Calculated results with some random noise added

tetragonal zirconium oxide, H interstitial migration, singly positive | approximate r²SCAN | migration barrier (in all three dimensions): 0.04 eV
zinc-blende gallium(III) antimonide, Ru interstitial migration, net charge 0, unpaired electrons: 2 | approximate r²SCAN (remark: The search reached its limit of time before it had tried every likely hop, so a lower path is likelier than usual) | migration barrier (in all three dimensions): 0.91 eV
bixbyite indium sesquioxide, migration of the Y_In–V_In pair, triply negative | approximate r²SCAN | migration barrier (in all three dimensions): 3.08 eV
Al2O3 (R-3c), Br migration by the interstitial mechanism, corundum, charge -1 | approximate r²SCAN | migration barrier (in all three dimensions): 2.12 eV